ML estimates

At the ML-r²SCAN level, GaTiSbO6 in P42nm (remark: without LO-TO splitting) shows a maximum zone-center phonon frequency (no LO-TO splitting) of 802 cm^-1. At the ML-r²SCAN level, Na3ZrH4Pb in I4/mmm (remark: without LO-TO splitting) shows a maximum zone-center phonon frequency (no LO-TO splitting) of 1498 cm^-1. According to ML-r²SCAN+rVV10, Al2Mg2Se4S in P-3m1 (remark: without LO-TO splitting) has a maximum zone-center phonon frequency (no LO-TO splitting) of 500 cm^-1. According to ML-r²SCAN, V8CrSc7O32 in C2 (remark: without LO-TO splitting) has a maximum zone-center phonon frequency (no LO-TO splitting) of 923 cm^-1. At the ML-r²SCAN level, RuY2O6 in C2 (remark: without LO-TO splitting) shows a maximum zone-center phonon frequency (no LO-TO splitting) of 765 cm^-1. At the ML-r²SCAN+rVV10 level, Ag2TlNaTe2 in P-3m1 (remark: without LO-TO splitting) shows a maximum zone-center phonon frequency (no LO-TO splitting) of 154 cm^-1. At the ML-r²SCAN level, KYO2 in P21/c (remark: without LO-TO splitting) shows a maximum zone-center phonon frequency (no LO-TO splitting) of 562 cm^-1. At the ML-r²SCAN+rVV10 level, AuNaH3 in Cm (remark: without LO-TO splitting) shows a maximum zone-center phonon frequency (no LO-TO splitting) of 2397 cm^-1. At the ML-r²SCAN+rVV10 level, Rb2CrSe2 in Immm (remark: without LO-TO splitting) shows a maximum zone-center phonon frequency (no LO-TO splitting) of 256 cm^-1. According to ML-HSE06, Ni2SnKB2Se6 in P-3 (remark: without LO-TO splitting) has a maximum zone-center phonon frequency (no LO-TO splitting) of 816 cm^-1. At the ML-r²SCAN level, AcSeO3Cl in P-4m2 (remark: without LO-TO splitting) shows a maximum zone-center phonon frequency (no LO-TO splitting) of 797 cm^-1. According to ML-r²SCANh, LaK2Ge2NbO9 in Fmmm (remark: without LO-TO splitting) has a maximum zone-center phonon frequency (no LO-TO splitting) of 913 cm^-1. According to ML-r²SCANh, Hf3PtO7 in P21/m (remark: without LO-TO splitting) has a maximum zone-center phonon frequency (no LO-TO splitting) of 812 cm^-1. According to ML-r²SCAN+rVV10, CsRb2P in P63/mmc (remark: without LO-TO splitting) has a maximum zone-center phonon frequency (no LO-TO splitting) of 164 cm^-1. According to ML-r²SCAN, W3GeN in P-4m2 (remark: without LO-TO splitting) has a maximum zone-center phonon frequency (no LO-TO splitting) of 632 cm^-1. At the ML-r²SCAN+rVV10 level, AsCrO4 in P-1 (remark: without LO-TO splitting) shows a maximum zone-center phonon frequency (no LO-TO splitting) of 907 cm^-1. According to ML-r²SCAN, Sr7F12Br2 in P-6 (remark: without LO-TO splitting) has a maximum zone-center phonon frequency (no LO-TO splitting) of 359 cm^-1. According to ML-PBE0, AlGdTeO6 in P-31c (remark: without LO-TO splitting) has a maximum zone-center phonon frequency (no LO-TO splitting) of 778 cm^-1. At the ML-r²SCAN+rVV10 level, Ba3Se2S in Immm (remark: without LO-TO splitting) shows a maximum zone-center phonon frequency (no LO-TO splitting) of 177 cm^-1. At the ML-r²SCAN level, TlPF6 in P63/mmc (remark: without LO-TO splitting) shows a maximum zone-center phonon frequency (no LO-TO splitting) of 856 cm^-1. According to ML-r²SCAN+U, ScCoBa3O6 in R-3c (remark: without LO-TO splitting) has a maximum zone-center phonon frequency (no LO-TO splitting) of 566 cm^-1. At the ML-r²SCAN+U+rVV10 level, V6Fe4Mn3S24 in P-1 (remark: without LO-TO splitting) shows a maximum zone-center phonon frequency (no LO-TO splitting) of 471 cm^-1. At the ML-r²SCAN level, BiTiZr2 in I4/mcm (remark: without LO-TO splitting) shows a maximum zone-center phonon frequency (no LO-TO splitting) of 244 cm^-1. At the ML-r²SCAN level, Co3Ni4 in I4/mmm (remark: without LO-TO splitting) shows a maximum zone-center phonon frequency (no LO-TO splitting) of 289 cm^-1.